Predictions of a model fitted to DFT

ML-r²SCAN+rVV10 run on Hg-Be compound HgBe3 in P-4m2 finished: cohesive energy = 2.89 eV/atom
ML-DFT (r2SCAN) run on ordered BaTe0.5S0.5 in Pca21 finished: cohesive energy = 4.52 eV/atom
ML-DFT (r2SCAN) run on strontium magnesium iridium oxide SrMgIrO5 in C2/c finished: cohesive energy = 5.10 eV/atom
ML-DFT (r2SCAN) run on Y-In-Sn-Pd compound Y9In7SnPd22 in R-3m finished: cohesive energy = 4.60 eV/atom
ML-DFT (r2SCAN) run on samarium molybdenum phosphide SmMo2P in Cmcm finished: cohesive energy = 5.40 eV/atom
ML-DFT (r2SCAN) run on Al1 La1 Ru2 Sc1 U1 Y2 in P3m1 finished: cohesive energy = 5.14 eV/atom
ML-DFT (r2SCAN) run on lanthanum platinum silicide La3Pt4Si4 in Immm finished: cohesive energy = 6.03 eV/atom
ML-DFT (r2SCAN) run on Ba3 F12 Mg2 P2 Sn2 in R3c finished: cohesive energy = 4.84 eV/atom
ML-DFT (r2SCAN) run on Fe6 Ga1 Ni1 Pu1 Ta1 in P4/mmm finished: cohesive energy = 4.75 eV/atom
ML-r²SCAN+rVV10 run on SrRhCuZn in P2/m finished: cohesive energy = 3.64 eV/atom
ML-DFT (r2SCAN) run on Ca2RhAl in P21/m finished: cohesive energy = 3.75 eV/atom
ML-r²SCAN+rVV10 run on Cu-Pd-Ir-Mn compound Cu5PdIrMn7 in R3m finished: cohesive energy = 4.24 eV/atom
ML-r²SCAN+rVV10 run on Ge1 O7 V2 in Pa-3 finished: cohesive energy = 5.66 eV/atom
ML-r²SCAN+rVV10 run on H12 Hf10 O4 in P21/c finished: cohesive energy = 5.38 eV/atom
ML-DFT (r2SCAN) run on Ir2CuAl5 in P6/mmm finished: cohesive energy = 5.19 eV/atom
ML-DFT (r2SCAN) run on Ce-Pt-Sn compound CePtSn2 in Immm finished: cohesive energy = 4.94 eV/atom
ML-DFT (r2SCAN) run on Zr4PdCu3 in R-3m finished: cohesive energy = 5.04 eV/atom
ML-DFT (r2SCAN) run on Mg-Ti-Al compound Mg6TiAl2 in P42/mnm finished: cohesive energy = 2.44 eV/atom
ML-r²SCAN+rVV10 run on As1 F1 H17 Mo18 O2 in P-1 finished: cohesive energy = 4.33 eV/atom
ML-DFT (r2SCAN) run on SrLa2Ru6Si6 in I4/mmm finished: cohesive energy = 5.92 eV/atom
ML-DFT (r2SCAN) run on La2O3 in P21212 finished: cohesive energy = 6.92 eV/atom
ML-DFT (r2SCAN) run on Ba24BiIr7O48 in P-1 finished: cohesive energy = 5.19 eV/atom
ML-r²SCAN+rVV10 run on Cs8 Cu3 S10 Sc1 Zn3 in P-1 finished: cohesive energy = 3.52 eV/atom
ML-DFT (r2SCAN) run on LiCaAsO4 in Cmcm finished: cohesive energy = 4.88 eV/atom